Estimates, from a fitted model

Columns: ML-estimated band gap [eV]; ML-estimated electronic dielectric constant; ML-estimated Debye temperature [kelvins]
Ba2Zn0.2B2S4.68Se0.52: 3.2 4.43 233
Cu1.77Ag0.23MgSnS4: 1.6 6.4 295
Pr3Y4Mo5Cl3O20: 1.7 4.33 371
SrGdAgS3: 2.6 6.2 258
Ba0.9Ir0.1F2: 4.3 2.20 271
YSeAuO2: 2.0 6.8 227
EuAs2SeO8: 2.9 3.34 324
CeVO3.68C0.32: 1.8 4.57 428
cubic Ga0.54In0.46As0.134Sb0.866 (space group F-43m): 0.37 14.5 238
NaPO2: 5.7 2.46 392
Mg0.92Ca0.08O: 7.4 3.05 874
Mg5Ca2O7: 7.1 3.16 791
trigonal AlCdGaS4 (space group P3m1): 3.6 4.94 289
Sr0.96Ba0.04O: 5.5 3.47 413
As8I2O11: 3.1 4.52 226
Cu2As8S3: 1.0 12.1 251
Pb3S2O2F4: 3.2 4.36 186
Cd0.89Cu0.11S: 2.0 5.7 223
Sr2K2S3O12: 7.6 2.50 344
CsLaSnS4: 3.0 4.79 180
K3La0.98Nd0.02P2O8: 7.6 2.72 396
CoSnSe3: 0.9 12.1 201
LiNbTe4Cu3: 1.6 7.5 195
RbCd4Al4.6Ga0.4Se12: 2.6 5.3 203